- CuPd (110)/MgSiN2 (100) interface: ML-r2SCAN+rVV10 (remark: this method failed a lab check) work of separation 2.2 J/m²